Surrogate-model predictions

| compound | system | method | activation energy for migration [eV] |
|---|---|---|---|
| SiC | Mo_C–V_C complex with charge +2, 3C | ML-estimated r2SCAN | 5.66 |